# A fitted model's guesses for materials that may not exist

Crystal	Symmetry	Case	Theory	Formation energy of a close antisite pair [eV]
PuSb₃	No. 12	interchange of one Pu atom and one Sb atom, charge: 0	ML-r2SCAN+rVV10	1.90
La₂CoSiO₆	No. 148	interchange of one Co atom and one Si atom, charge: 0	ML-r2SCAN+U	1.58
CaPd6Au6	Immm	Pd and Ca on each other's sites, charge: 0	ML-DFT-r2SCAN	1.68
GdZn2	Fd-3m	Zn and Gd on each other's sites, charge: 0	ML-DFT-r2SCAN	2.13
NiSi	No. 63	interchange of one Si atom and one Ni atom, charge: 0	ML-DFT-r2SCAN	2.25
Cs₇LiCr₄O₁₆	No. 186	interchange of one O atom and one Cr atom, charge: 0	ML-DFT-r2SCAN	6.55
TaMn7Ni2Pt17	I4/mmm	Mn and Pt on each other's sites, charge: 0	ML-DFT-r2SCAN	0.34
MgCd₃Te₄	No. 215	interchange of one Cd atom and one Mg atom, charge: 0	ML-r2SCAN+rVV10	-0.03
ThV₄O₈	No. 2	interchange of one Th atom and one V atom, charge: 0	ML-r2SCAN+U	2.33
La₂BePtO₆	No. 14	interchange of one Pt atom and one Be atom, charge: 0	ML-DFT-r2SCAN	1.91
KBa2AlO4	Pnma	Al and Ba on each other's sites, charge: 0	ML-DFT-r2SCAN	4.79
Hf₃TiSi₄O₁₆	No. 115	interchange of one Si atom and one Ti atom, charge: 0	ML-DFT-r2SCAN	2.17
In₃AlAs₄	No. 215	interchange of one Al atom and one In atom, charge: 0	ML-r2SCAN+rVV10	-0.07
NaCa₄InS₆	No. 12	interchange of one Ca atom and one Na atom, charge: 0	ML-r2SCAN+rVV10	0.11
orthorhombic K₃SbS₄	-	interchange of one S atom and one K atom, charge: 0	ML-DFT-r2SCAN	3.02
Ca₃Eu₂Gd₄Ti₂MoO₁₈	No. 64	interchange of one Ca atom and one Eu atom, charge: 0	ML-DFT-r2SCAN	0.23
ZnSn₂	No. 141	interchange of one Sn atom and one Zn atom, charge: 0	ML-DFT-r2SCAN	0.44
ZrAl₄Cu₄Pd₁₂	No. 47	interchange of one Cu atom and one Zr atom, charge: 0	ML-DFT-r2SCAN	0.30
Sr(PS3)2	Pa-3	P and S on each other's sites, charge: 0	ML-DFT-r2SCAN	3.72
CdS	No. 154	interchange of one Cd atom and one S atom, charge: 0	ML-r2SCAN+rVV10	4.41
LaPtSiN	No. 128	interchange of one Si atom and one La atom, charge: 0	ML-DFT-r2SCAN	5.57
Zn₂Ge₂BN₅	No. 8	interchange of one Ge atom and one Zn atom, charge: 0	ML-DFT-r2SCAN	0.73
MnGe	No. 123	interchange of one Ge atom and one Mn atom, charge: 0	ML-DFT-r2SCAN	1.58
Mg₃WO₆	No. 205	interchange of one Mg atom and one W atom, charge: 0	ML-DFT-r2SCAN	3.68